ML-r2SCAN meta-GGA predicts that Cu2SiNi7Sn3 (P3m1) has a transverse contraction ratio of 0.364.